# Estimates from a network trained on simulations for known or invented materials (not first-principles results)

With ML-r2SCAN meta-GGA, we obtain for La2Au3Si in Fmmm an estimated E$_{g}$ of 0.00 eV.
Calculations on ScMgGaAl in C2/m, No. 12 with ML-r2SCAN meta-GGA yield a bulk elastic modulus of 73 GPa.